# Output of a DFT surrogate for real and hypothetical materials (not calculations)

crystal; symmetry; system; method; remark; defect's formation energy in mid-gap, under the growth that favours it [eV]
Al3BO6; Pnma, #62; F in an interstitial position; an ML model of the study of a defect (r2SCAN, against HSE06's band edges); further charges may be stable; 4.29